ML estimates for materials that may not exist

ScN(001) with a Sn(100) overlayer
functional: ML-r2SCAN+rVV10 with HSE06 band edges
electron injection barrier: -0.35 eV

SrF<sub>2</sub>(110) with an Os(0001) overlayer
functional: ML-r2SCAN+rVV10 with HSE06 band edges
electron injection barrier: 4.16 eV

polar orthorhombic hafnia-type HfO<sub>2</sub>(100) with a CuAu(101) overlayer
functional: ML-r2SCAN+rVV10 with HSE06 band edges
electron injection barrier: 2.03 eV

LiGaO<sub>2</sub>(100) with a Re(0001) overlayer
functional: ML-r2SCAN+rVV10 with HSE06 band edges
electron injection barrier: 1.60 eV

Cu<sub>2</sub>O(111) with a Pd(001) overlayer
functional: ML-r2SCAN+rVV10 with HSE06 band edges
electron injection barrier: 1.16 eV

BeAl<sub>2</sub>O<sub>4</sub>(100) with an Ir(001) overlayer
functional: ML-r2SCAN+rVV10 with HSE06 band edges
electron injection barrier: 5.39 eV

Al3Sc(111) on Al2SiO5(101) (andalusite structure)
functional: ML-r2SCAN+rVV10 with HSE06 band edges
electron injection barrier: 2.38 eV

LaInO<sub>3</sub>(100) with a Pt<sub>3</sub>Sn(111) overlayer
functional: ML-r2SCAN+rVV10 with HSE06 band edges
electron injection barrier: 2.03 eV

CuZn(110) on InTaO4(−111) (wolframite structure)
functional: ML-r2SCAN+rVV10 with HSE06 band edges
electron injection barrier: 1.96 eV

WO<sub>3</sub>(010) with a Pt<sub>3</sub>Sn(111) overlayer
functional: ML-r2SCAN+rVV10 with HSE06 band edges
electron injection barrier: 0.12 eV

SrO(001) with a Ti(0001) overlayer
functional: ML-r2SCAN+rVV10 with HSE06 band edges
electron injection barrier: 0.54 eV

Cu(001) on Na2O(111) (antifluorite structure)
functional: ML-r2SCAN+rVV10 with HSE06 band edges
electron injection barrier: 2.47 eV